Estimates for ideal, clean interfaces

ML-estimated r²SCAN+rVV10 gives cubic ZrC(100) on top of cubic AgBr(100) (remark: this method failed a lab check: work of separation) an ideal work of separation of 0.97 J m⁻². ML-estimated r²SCAN+rVV10 gives tetragonal NbAs(101) on top of t-HfO2(101) (remark: this method failed a lab check: work of separation) an ideal work of separation of 1.53 J m⁻².